Surrogate-model predictions

Compound  Method  Remark  Result
P2<sub>1</sub>2<sub>1</sub>2 Pd<sub>7</sub>Se<sub>4</sub> (010) with a Pm-3m YMg (100) overlayer  ML-predicted r2SCAN+rVV10  -  interface separation energy 4.1 J/m2
Fm-3m CaO (100) with a Fm-3m Fe<sub>3</sub>Al (110) overlayer  ML-predicted r2SCAN+rVV10  this method failed a lab check: work of separation  interface separation energy 1.3 J/m2
Na (110) coating on GaN (10−10) (wurtzite type)  ML-predicted r2SCAN+rVV10  this method failed its lab check  work of interfacial separation per unit area 1.1 J/m2
Ba (110) coating on ZrSi (111) (FeB type)  ML-predicted r2SCAN+rVV10  this method has passed no lab check, and failed one on pairs that react  work of interfacial separation per unit area 1.5 J/m2
Im-3m Li (100) with a Pnma Cr<sub>3</sub>C<sub>2</sub> (001) overlayer  ML-predicted r2SCAN+rVV10  -  interface separation energy 2.1 J/m2
I4<sub>1</sub>md TaAs (103) with a Pm-3m PrHg (110) overlayer  ML-predicted r2SCAN+rVV10  -  interface separation energy 1.9 J/m2
Immm Li<sub>2</sub>PdO<sub>2</sub> (001) with an I4<sub>1</sub>22 CdAs<sub>2</sub> (100) overlayer  ML-predicted r2SCAN+rVV10  -  interface separation energy 0.5 J/m2
P63/mmc Ti2AlN(0001) on R-3m RbHoS2(0001)  ML-predicted r2SCAN+rVV10  this method failed a lab check: work of separation  interface separation energy 0.4 J/m2
C2/c Ba<sub>2</sub>ZnO<sub>3</sub> (001) with a F-43m ZnSe (100) overlayer  ML-predicted r2SCAN+rVV10  -  interface separation energy 1.1 J/m2
R-3c TeO<sub>3</sub> (01-12) with a R-3c RhF<sub>3</sub> (01-12) overlayer  ML-predicted r2SCAN+rVV10  -  interface separation energy 2.7 J/m2
Fm-3m CoO (100) with an I-42d AgAlTe<sub>2</sub> (110) overlayer  ML-predicted r2SCAN+rVV10  -  interface separation energy 0.7 J/m2
P63/mmc NiSb(10-10) on Fd-3m YIr2(100)  ML-predicted r2SCAN+rVV10  -  interface separation energy 2.9 J/m2
I4/mmm La<sub>2</sub>BiO<sub>2</sub> (103) with a Fm-3m Ni (111) overlayer  ML-predicted r2SCAN+rVV10  -  interface separation energy 1.8 J/m2
Fm-3m HfC (100) with a P4<sub>2</sub>/mnm Ti<sub>2</sub>N (110) overlayer  ML-predicted r2SCAN+rVV10  -  interface separation energy 2.8 J/m2
P6<sub>3</sub>/mmc MgMoN<sub>2</sub> (10-12) with a Fm-3m ScSb (100) overlayer  ML-predicted r2SCAN+rVV10  this method failed a lab check: work of separation  interface separation energy 1.5 J/m2
C2/c Y<sub>2</sub>GeO<sub>5</sub> (10-1) with a Pnma BiF<sub>3</sub> (100) overlayer  ML-predicted r2SCAN+rVV10  -  interface separation energy 1.5 J/m2
F-43m CdSe (100) with an I-42d CuAlTe<sub>2</sub> (001) overlayer  ML-predicted r2SCAN+rVV10  -  interface separation energy 1.4 J/m2
Cu (111) coating on LaPO<sub>4</sub> (001) (monazite type)  ML-predicted r2SCAN+rVV10  this method failed a lab check: a work of adhesion's change between two substrates  work of interfacial separation per unit area 0.7 J/m2
Pnma PtSi (101) with a Pm-3m LiTl (110) overlayer  ML-predicted r2SCAN+rVV10  -  interface separation energy 2 J/m2
Li (110) coating on WSi<sub>2</sub> (110) (molybdenum disilicide type)  ML-predicted r2SCAN+rVV10  this method has passed no lab check, and failed one on pairs that react  work of interfacial separation per unit area 2 J/m2
P6/mmm LaZn<sub>5</sub> (10-10) with a P6/mmm YGa<sub>2</sub> (10-11) overlayer  ML-predicted r2SCAN+rVV10  -  interface separation energy 2.3 J/m2
I4/mcm CoSn2(100) on Pnma PdSi(101)  ML-predicted r2SCAN+rVV10  -  interface separation energy 1.7 J/m2
P6<sub>3</sub>/mmc CrSb (10-10) with a Cmcm TiSi<sub>2</sub> (001) overlayer  ML-predicted r2SCAN+rVV10  -  interface separation energy 1.8 J/m2
Pna21 CdP2(010) on P63mc ZnO(10-10)  ML-predicted r2SCAN+rVV10  -  interface separation energy 0.9 J/m2
F-43m YNiSb (110) with a Fm-3m Ag (100) overlayer  ML-predicted r2SCAN+rVV10  this method failed a lab check: work of separation  interface separation energy 1.8 J/m2
Pt(111) on Li-ended LiAlO2(101) (γ-LiAlO2 structure)  ML-predicted r2SCAN+rVV10  this method failed a lab check: a work of adhesion's change between two substrates  work of interfacial separation per unit area 0.8 J/m2
Pb (001) coating on Ti-ended CaTiO<sub>3</sub> (010) (orthorhombic perovskite type)  ML-predicted r2SCAN+rVV10  this method failed a lab check: a work of adhesion's change between two substrates  work of interfacial separation per unit area 0.5 J/m2
R-3c LaAlO<sub>3</sub> (0001) with a Pm-3m TiIr<sub>3</sub> (111) overlayer  ML-predicted r2SCAN+rVV10  this method failed a lab check: work of separation  interface separation energy 1.5 J/m2
P4/nmm AgLaOS (001) with a F-43m YPtSb (100) overlayer  ML-predicted r2SCAN+rVV10  -  interface separation energy 1.7 J/m2
P2<sub>1</sub>/c Ag<sub>2</sub>SiS<sub>3</sub> (001) with a Fm-3m LaTe (100) overlayer  ML-predicted r2SCAN+rVV10  this method failed a lab check: work of separation  interface separation energy 1 J/m2
R3m NiS (11-20) with a P4<sub>1</sub>32 Ta<sub>3</sub>Al<sub>2</sub>C (110) overlayer  ML-predicted r2SCAN+rVV10  -  interface separation energy 3.7 J/m2
Cc Cu<sub>2</sub>GeSe<sub>3</sub> (010) with a P2<sub>1</sub>/c SrNb<sub>2</sub>O<sub>6</sub> (010) overlayer  ML-predicted r2SCAN+rVV10  -  interface separation energy 0.7 J/m2